Calculated results with some random noise added

We ran approximate HSE06 on the N_O-Sc_Hf complex in monoclinic HfO2 in P21/c and found that its neutral complex dissociation energy is 1.85 eV.